These notes report only estimates from a machine-learned model of what the named methods would give, not calculations or measurements. Some random noise has been added.

Applied to PdCoO2(01-12) (delafossite structure) coated with Fe(110), with H at a dose of 1.2e15 cm^-2 at the boundary (remark: not checked against measurements), estimated r2SCAN gives the work of separation (relaxed, with the impurity staying on whichever surface gives the lower energy) as 1.5 J/m2.
Estimated r2SCAN puts the relaxed interfacial work of separation for Sn(100) deposited over 1.2e15 H atoms per square centimetre on Mo2N(101) (anti-anatase structure) (remark: not checked against measurements) at about 0.4 J/m2.
For Sn(100) on fluorite-type CoSi2(110) with 2.5e14 C atoms per square centimetre between them (remark: not checked against measurements), we find the estimated r2SCAN interfacial work of separation (both surfaces relaxed, impurity retained by the one that binds it more strongly) to be 1.4 J/m2.
System: a film of In(101) on Ta-ended TaB2(0001) (aluminium diboride structure) with 13.5 atoms/nm² of N at the interface (remark: this method has passed no lab check, and failed one on pairs that react); functional: estimated r2SCAN+rVV10; interfacial work of separation: 1.4 J/m2.
Within estimated r2SCAN+rVV10, the relaxed work of adhesion for TiN(001) on LaAlO3(11-20) (rhombohedral perovskite structure) with 4.9 F atoms per square nanometre between them (remark: this method failed a lab check: a work of adhesion's change between two substrates) comes to 1.8 J/m².
The relaxed separation work (lower of the values for leaving the impurity on the film or on the substrate) that estimated r2SCAN+rVV10 assigns to Bi(0001)/bixbyite-type Sc2O3(110) with 2.9 atoms/nm² of N between film and substrate (remark: this method failed a lab check: a work of adhesion's change between two substrates) is 0.45 J/m².
Based on estimated r2SCAN, the relaxed film-substrate work of separation for a layer of Nb(110) on a substrate of BaO-ended cubic perovskite-type BaTiO3(001) with N at an areal density of 5.3 nm^-2 sandwiched between them (remark: not checked against measurements) is estimated at 0.94 J/m².
Applied to ζ-Fe2N-type W2C(111) coated with Tl(0001), with 1.2e15 atoms/cm² of Si at the boundary (remark: not checked against measurements), estimated r2SCAN gives the relaxed adhesion energy (work per area to split the interface, minimized over which surface keeps the impurity) as 0.76 J/m2.
The estimated r2SCAN+rVV10 prediction for the relaxed separation work (lower of the values for leaving the impurity on the film or on the substrate) of an overlayer of Ni(001) on rock salt-type LiF(110) with 1.3e15 atoms/cm² of N at the buried interface (remark: this method failed a lab check: a work of adhesion's change between two substrates) is 0.3 J/m2.
Result for CoAl(110) bonded to tungsten carbide-type TaN(10-10) with 7.9e14 H atoms per square centimetre in between (remark: this method has passed no lab check, and failed one on pairs that react), estimated r2SCAN+rVV10 level, work of separation: 0.67 J/m².
